Crystal	Space group	Theory	Formation energy [eV per atom]
Ga3BO6	P-1	ML-r²SCAN	-2.2